Estimates, from a fitted model

Columns: ML-estimated energy gap [eV]; ML-estimated mean atomic volume [Å³]
GdHgS$_4$Si 3.01 22.8
Bi$_2$CCe$_8$S$_{17}$ 1.81 24.0
Tl$_{1.8}$K$_{0.2}$SnAs$_2$Se$_6$ 1.21 28.0
O$_6$RbReSr$_2$ 2.50 15.53
Sr0.7Cd0.3S 3.21 25.1
KZn2BCl1.84F0.16O3 6.34 20.2
CaCl$_6$Rb$_3$ 6.79 33.1
BiO$_9$W$_2$Yb 3.65 13.38